Estimated by a model fitted to DFT

According to estimated HSE06, Be on Si's site next to Te on O's site in α-quartz SiO2 [P3221] has an association energy for (Be_Si-Te_O)³⁺ formed from Be_Si⁺ + Te_O²⁺ (> 0 is attractive) of 6.64 eV. At the ML-estimated HSE06 level, the lanthanum–tin complex (La_Hf–Sn_Hf) in o-HfO2 [Pca21] shows an association energy for neutral pair from neutral constituents (> 0 is attractive) of 0.25 eV. According to ML-estimated HSE06, N on O's site next to interstitial Be in monoclinic ZrO2 [P21/c] has an association energy for neutral pair from neutral constituents (> 0 is attractive) of 3.09 eV. According to ML-HSE06, the magnesium–chlorine complex (Mg_Ga–Cl_i) in beta-Ga2O3 has an association energy for (Mg_Ga-Cl_i)⁺ formed from Mg_Ga⁰ + Cl_i⁺ (> 0 is attractive) of 0.73 eV. According to surrogate HSE06, In on B's site next to a vacancy of N in h-BN [P63/mmc] has an association energy for Fermi level at the conduction band minimum (> 0 is attractive) of 3.99 eV. According to ML-HSE06, the calcium–copper complex (Ca_Ga–Cu_i) in hexagonal GaN has an association energy for neutral pair from neutral constituents (> 0 is attractive) of 3.6 eV. At the ML-HSE06 level, the manganese–vacancy complex (Mn_Al–V_O) in α-Al2O3 shows an association energy for neutral pair from neutral constituents (> 0 is attractive) of 2.15 eV. According to ML-HSE06, the arsenic–sulfur complex (As_N–S_N) in wurtzite AlN has an association energy for Fermi level in the middle of the gap (> 0 is attractive) of -0.03 eV.